InAs–GaPSb (Sb content 93.75%) heterointerface, coherently strained to (001)-oriented AlP; ML-HSE06 + spin-orbit coupling (remark: this method failed a lab check); conduction band offset Ec(second layer) − Ec(first layer): 0.56 eV
Sr2In2S5 (P1); ML-r²SCAN+rVV10 (remark: without LO-TO splitting); maximum zone-center phonon frequency (no LO-TO splitting): 361 1/cm
SrO(100) (Fm-3m) on a BiOBr(001) (P4/nmm) substrate; ML-r²SCAN+rVV10 with HSE06 band edges; valence band offset Ev(film) − Ev(substrate): 2.38 eV
a-Te0.59Ga0.21As0.2; an ML model of a learned potential; mass density: 5.24 g/cm³
Ni2FeS3 (Imm2); ML-DFT (PBEsol); predicted bandgap energy: 0.00 eV
FePt(101) (P4/mmm) on a BaHBr(001) (P4/nmm) substrate; ML-r²SCAN+rVV10 with HSE06 band edges (remark: this method failed a lab check); n-type Schottky barrier height: 1.89 eV
Rh2(TeO3)3 (P2/c), O–Te exchange defect, charge: 0; ML-r2SCAN meta-GGA; swap energy ΔE_swap for two nearby atoms: 5.42 eV
C2H5N3ORu (Pmma); ML-r²SCAN+rVV10; predicted bandgap energy: 2.39 eV
amorphous SiO2/HfO2 with an oxide layer of 75% Ce and 25% La; ML-r2SCAN meta-GGA (remark: a learned potential made the glass; this method failed a lab check; the HfO2 is largely crystalline); gate threshold voltage shift: -0.510 V
Al0.5Ga0.5As0.0625P0.9375–HgZnS (Hg content 37.5%) heterointerface, coherently strained to (110)-oriented Ge; ML-HSE06 + spin-orbit coupling (remark: this method failed a lab check); conduction band offset Ec(second layer) − Ec(first layer): -0.79 eV
Pb3GeS4 (Pmn21), (010) surface; ML-r²SCAN+rVV10; surface energy σ: 0.32 J/m²
In0.75Al0.125Ga0.125As–GaAsSb (Sb content 31.25%) heterointerface, coherently strained to (110)-oriented InP; ML-HSE06 + spin-orbit coupling (remark: this method failed a lab check); conduction band offset Ec(second layer) − Ec(first layer): 0.15 eV